Q: What does ML-r2SCAN give for a neutral Ta vacancy in TaAl3 (space group I4/mmm) (Ta-rich)?
A: The energy of formation is 2.3 eV.

Task: estimate the ML-r2SCAN result for the neutral point defect Vac_{O} in Ru7AgTl7ScO28 (space group P1) (μ_O at the O-rich limit).
Answer: energy of formation 0.5 eV

Q: What does ML-r2SCAN give for the neutral point defect Vac_{Y} in Mn3Y4Dy3Si6 (space group I212121) (μ_Y at the Y-rich limit)?
A: The energy of formation is 3.0 eV.

Task: estimate the ML-r2SCAN result for a neutral C vacancy in Y6In2C (space group Amm2) (C-rich).
Answer: energy of formation 1.6 eV

Q: What does ML-r2SCAN give for a neutral O vacancy in NaZnPO4 (space group P21/c) (O-rich)?
A: The energy of formation is 4.6 eV.

Task: estimate the ML-r2SCAN result for the neutral point defect Vac_{Pd} in Zn2Pd2ZrMg (space group P-3m1) (μ_Pd at the Pd-rich limit).
Answer: energy of formation 1.9 eV

Task: estimate the ML-r2SCAN+rVV10 result for a neutral Ti vacancy in LiTi5Te10 (space group P-1) (Ti-rich).
Answer: energy of formation 2.7 eV

Q: What does ML-r2SCAN give for the neutral point defect Vac_{Ga} in Ga2OF4 (space group Cc) (μ_Ga at the Ga-rich limit)?
A: The energy of formation is 10.4 eV.